| formula | space group | case | functional | result |
|---|---|---|---|---|
| La4Y2Si3Ni9 | C2/c | - | ML-r²SCAN | bulk over shear modulus 2.77 |
| BP | P6₃mc, No. 186 | - | ML-r²SCAN | zero point energy 103 meV/atom |
| Sc₂GeO₅ | Pnnm, No. 58 | v_{Ge}⁰, germanium-rich environment | ML-r²SCAN | change of net moment 0.18 μB |
| MgSiSn₄O₈ | P2₁, No. 4 | Clᵢ | ML-r²SCAN, against HSE06's band edges | defect's deepest level, from the nearer band edge 1.13 eV |
| AsCaC₂ | C2/m, No. 12 | - | ML-r²SCAN shifted to the HSE06 gap | efficiency of an ideal solar cell 0.5 μm thick by direct absorption 14.9 % |
| La2IrNi3Ge4 | P-4m2 | - | ML-r²SCAN | reflectance (550 nm) 47.5 % |
| Al₄Pu | Imma, No. 74 | - | ML-r²SCAN | interband ε2 (1.5 eV) 40.6 |
| BiPt₆Sc | P4/mmm, No. 123 | - | ML-r²SCAN | colour CIELAB (L*) 81.4 |
| Co₃Cu₃₅Si₇Ir | R32, No. 155 | - | ML-r²SCAN | elastic constant (C13) 114 GPa |
| Rb2Y2US6 | C2/m | at 300 K | ML-r²SCAN+rVV10 | lattice thermal diffusivity 1.84 mm²/s |
| PtIr₅Mg₆ | Cmmm, No. 65 | - | ML-r²SCAN | lowest plasma frequency 6.79 eV |
| HfNbSb | P4/nmm, No. 129 | (1 0 1) face | ML-r²SCAN | tensile surface stress averaged over directions 1.55 N/m |
| Ga₂AuO₃N | R3m, No. 160 | - | ML-HSE06 | volume 11.6 Å³/atom |
| FeMgF₅ | P2₁/c, No. 14 | - | ML-r²SCAN+U | bulk over shear modulus 1.60 |
| TiSb | P63/mmc | - | ML-r²SCAN | elastic constant (C44) 78.0 GPa |
| Cu₆In₂Al₃Y₄La₉ | P4/mmm, No. 123 | - | ML-r²SCAN | elastic constant (C33) 77 GPa |
| Sr4Ti11O26 | P1 | - | ML-r²SCAN | size of hydrostatic d 4.13 pC/N |
| Hf₄Ta₂BRh | P3̄m1, No. 164 | - | ML-r²SCAN | interband ε2 (1 eV) 42.6 |
| TiYOF₅ | C2, No. 5 | - | ML-r²SCAN | isochoric specific heat at 298 K 0.662 J/(g K) |
| SrYB12 | P4/mmm | - | ML-r²SCAN | states at the Fermi level 0.0670 per eV per atom |
| Sc12SiSn4GeTe6 | C2/m | - | ML-r²SCAN | reflectance (550 nm) 41.0 % |
| Au₄In₂Zn₃Al₃ | P6/mmm, No. 191 | - | ML-r²SCAN | cohesive energy 3.00 eV/atom |
| CoNiLi₂O₄ | C2/c, No. 15 | - | ML-r²SCAN+U | electron mass (along c) 3.5 m_e |
| SrEuGePb2Br10 | R3 | - | ML-r²SCAN+rVV10 shifted to the HSE06 gap | birefringence at 589 nm 0.0206 |